Neural-network predictions:

When BaVMoO6 [C2] is calculated with ML-HSE, the predicted energy band gap is 2.44 eV.

We ran ML-DD-r2SCANH with spin-orbit coupling on Cs2NaAlCl6 [Fm-3m] and found that its predicted energy band gap is 7.99 eV.

We ran an ML model of an optimally tuned hybrid with spin-orbit coupling on CaCd2ZnTe4 [Fdd2] and found that its predicted energy band gap is 2.50 eV.

When Ti7SiO16 [P1] is calculated with ML-HSE, the predicted energy band gap is 3.90 eV.

We ran ML-HSE on Cu3Zn(V2O7)2 [P21/c] and found that its predicted energy band gap is 3.49 eV.

When Ti3CdB5 [P-3m1] is calculated with ML-HSE, the predicted energy band gap is 0.00 eV.

When CsLiGaF5 [C2/c] is calculated with ML-HSE, the predicted energy band gap is 8.33 eV.

We ran ML-DD-RSH-CAM with spin-orbit coupling on Bi3AlS6 [Cmc21] and found that its predicted energy band gap is 1.79 eV.

When Rb2MgCdF6 [P4/mmm] is calculated with ML-HSE, the predicted energy band gap is 6.63 eV.

When LiGe5H3O4P2·H2O [P1] is calculated with ML-HSE, the predicted energy band gap is 3.85 eV.

When C2H8F2CoN4S2 [R3m] is calculated with ML-HSE, the predicted energy band gap is 3.84 eV.

When KBaSr2Mg7Ga9N16 [P1] is calculated with ML-DD-r2SCANH with spin-orbit coupling, the predicted energy band gap is 3.59 eV.